MoNiPt2 (Pnma)
functional: ML-r²SCAN
bulk modulus B: 269 GPa

RbPaO3 (Pm-3m)
functional: ML-r2SCAN+rVV10
bulk modulus B: 146 GPa

tetragonal Sr2MgTeO6
functional: ML-r2SCAN+U
bulk modulus B: 135 GPa

Hf4Re4Sn5Te2S4 (P-6m2, hexagonal)
functional: ML-r2SCAN+rVV10
bulk modulus B: 90 GPa

Mg5Zn2As2S4 (P-3m1, trigonal)
functional: ML-r2SCAN+rVV10
bulk modulus B: 75 GPa

Sn15ScSe16 (Pm, monoclinic)
functional: ML-r2SCAN+rVV10
bulk modulus B: 32.8 GPa

NaFe3Co6Si6O21(BO3)3F (R3m, rhombohedral)
functional: ML-r2SCAN+U
bulk modulus B: 170 GPa

Mn2H15C18N5 (P-1, triclinic)
functional: ML-r2SCAN+rVV10
bulk modulus B: 16.1 GPa

AlZnGe2Ir2 (Cm)
functional: ML-r²SCAN
bulk modulus B: 155 GPa

Na2Y2Hg3 (I4/mmm)
functional: ML-r2SCAN+rVV10
bulk modulus B: 30.0 GPa

V5ZnSb2 (I4/mcm, tetragonal)
functional: ML-r2SCAN+rVV10
bulk modulus B: 123 GPa

La2Ag3Au4 (Fmmm)
functional: ML-r²SCAN
bulk modulus B: 93 GPa